Predictions of a model fitted to DFT for known or invented materials (not simulated directly)

[ML-r2SCAN+rVV10] R-3m PdCoO2(0001) on top of I-42d CdGeAs2(110) (remark: this method failed a lab check): work of separation per unit area = 3.32 J m-2
[ML-r2SCAN+rVV10] Fm-3m PbF2(110) on top of Fm-3m Cu(111), fit 4 (remark: this method failed a lab check): work of separation per unit area = 0.78 J m-2
[ML-r2SCAN+rVV10] Pm-3m AuZn(110) on P-3m1 Mg3Nb6O11(10-10) (remark: this method failed a lab check): work of separation per unit area = 1.80 J m-2
[ML-r2SCAN+rVV10] Pnma Sb2Se3(100) on top of F-43m SiC(110) (remark: this method failed a lab check): work of separation per unit area = 1.21 J m-2
[ML-r2SCAN+rVV10] P63/mmc Ta3AlC2(0001) on top of R-3m GeSb2Te4(0001) (remark: this method failed a lab check): work of separation per unit area = 2.10 J m-2
[ML-r2SCAN+rVV10] P6422 TaSi2(10-10) on top of F-43m BN(110) (remark: this method failed a lab check): work of separation per unit area = 1.70 J m-2
[ML-r2SCAN+rVV10] Pm-3m TmMg(100) on top of P42/mnm SnO2(100), fit 2 (remark: this method failed a lab check): work of separation per unit area = 5.37 J m-2
[ML-r2SCAN+rVV10] F-43m GaAs(100) on top of Pm-3m TlCl(110) (remark: this method failed a lab check): work of separation per unit area = 0.58 J m-2
[ML-r2SCAN+rVV10] I4/mmm Ca4Sb2O(001) on top of Pm-3m BaSnO3(110) (remark: this method failed a lab check): work of separation per unit area = 1.14 J m-2
[ML-r2SCAN+rVV10] I41/amd MoB(001) on top of Pm-3m TiRu(110), fit 2 (remark: this method failed a lab check): work of separation per unit area = 5.21 J m-2
[ML-r2SCAN+rVV10] Im-3m V(100) on top of P6222 NbSi2(10-11) (remark: this method failed a lab check): work of separation per unit area = 4.46 J m-2
[ML-r2SCAN+rVV10] C2/m Ni3Sn4(001) on I-42m Zr3GeO8(001) (remark: this method failed a lab check): work of separation per unit area = 0.86 J m-2